Machine-learning estimates, not calculations

We ran estimated r2SCAN+rVV10 on cubic Rb2O(110) covered by orthorhombic ScAlN2(110) [wurtzite (10-10)] and found that its work of separation W_sep is 1.98 J m⁻². When Pm-3m NbO(100) on Cmcm SnSe(010) is calculated with estimated r2SCAN+rVV10 (remark: this method failed a lab check: work of separation), the work of separation W_sep is 1.65 J m⁻². We ran estimated r2SCAN+rVV10 on orthorhombic BaBr2(100) covered by orthorhombic TiSi(110) (remark: this method failed a lab check: work of separation) and found that its work of separation W_sep is 0.68 J m⁻². We ran estimated r2SCAN+rVV10 on α-Ti3AlC2(0001) covered by orthorhombic HfTe5(010) and found that its work of separation W_sep is 2.34 J m⁻². We ran estimated r2SCAN+rVV10 on P63/mmc Hf2S(0001) on Fd-3m ZnAl2S4(111) (remark: this method failed a lab check: work of separation) and found that its work of separation W_sep is 2.71 J m⁻². When the K(110)–SrO(001) (rock salt type) interface is calculated with estimated r2SCAN+rVV10 (remark: this method failed a lab check: a work of adhesion's change between two substrates), the work of separation W_sep is 0.3 J m⁻². When P4/mmm FePt(101) on Pnma MgB4(001) is calculated with estimated r2SCAN+rVV10 (remark: this method failed a lab check: work of separation), the work of separation W_sep is 2.86 J m⁻². When the Be(0001)–ScB2(10−11) (aluminium diboride type) interface is calculated with estimated r2SCAN+rVV10 (remark: this method has passed no lab check, and failed one on pairs that react), the work of separation W_sep is 2.62 J m⁻². We ran estimated r2SCAN+rVV10 on Pm-3n Nb3Te(110) on R-3m Sb2Te3(0001) (remark: this method failed a lab check: work of separation) and found that its work of separation W_sep is 2.48 J m⁻². We ran estimated r2SCAN+rVV10 on cubic YPt3(100) covered by D0a Cu3Al(001) and found that its work of separation W_sep is 3.9 J m⁻². When body-centered cubic Li(111) covered by face-centered cubic Al(111) is calculated with estimated r2SCAN+rVV10, the work of separation W_sep is 1.43 J m⁻². We ran estimated r2SCAN+rVV10 on Fm-3m ThSe(100) on R-3c GaF3(11-20) (remark: this method failed a lab check: work of separation) and found that its work of separation W_sep is 1.89 J m⁻².